Predictions of a model fitted to DFT for possibly hypothetical materials (not first-principles results).

Calculations on the Fe (110)/V-terminated V3Si (001) (A15 structure) interface with ML-r2SCAN+rVV10 (remark: this method failed a lab check) yield a work of separation of 4.41 J/m².
Calculations on the Al (001)/MgCO3 (10−14) (calcite structure) interface with ML-r2SCAN+rVV10 (remark: this method failed a lab check) yield a work of separation of 0.33 J/m².
With ML-r2SCAN+rVV10, we obtain for the Re (0001)/Mo-terminated Mo2B (001) (CuAl2 structure) interface (remark: this method failed a lab check) a work of separation of 5.70 J/m².
With ML-r2SCAN+rVV10, we obtain for the Mg (0001)/TaN-terminated TaN (10−11) (tungsten carbide structure) interface (remark: this method failed a lab check) a work of separation of 2.07 J/m².
Calculations on the Ir (001)/SrMoO4 (112) (scheelite structure) interface with ML-r2SCAN+rVV10 (remark: this method failed a lab check) yield a work of separation of 1.02 J/m².
Calculations on the Os (0001)/LiF (110) (rock salt structure) interface with ML-r2SCAN+rVV10 (remark: this method failed a lab check) yield a work of separation of 0.61 J/m².
Calculations on the NiAl (110)/KTaO3 (110) (cubic perovskite structure) interface with ML-r2SCAN+rVV10 (remark: this method failed a lab check) yield a work of separation of 0.95 J/m².
With ML-r2SCAN+rVV10, we obtain for the Bi (0001)/Si3N4 (10−10) (α-silicon nitride structure) interface (remark: this method failed a lab check) a work of separation of 0.62 J/m².
With ML-r2SCAN+rVV10, we obtain for the Au (111)/Ti2N (111) (anti-rutile structure) interface (remark: this method failed a lab check) a work of separation of 2.73 J/m².
Calculations on the Sb (0001)/Zr-terminated Zr2SnC (0001) (211 MAX structure) interface with ML-r2SCAN+rVV10 (remark: this method failed a lab check) yield a work of separation of 2.11 J/m².
Calculations on Pd(111) on KCl(110) (rock salt structure) with ML-r2SCAN+rVV10 (remark: this method failed a lab check) yield a work of separation of 0.61 J/m².
Calculations on the Ir (001)/C (001) (diamond structure) interface with ML-r2SCAN+rVV10 (remark: this method failed a lab check) yield a work of separation of 4.55 J/m².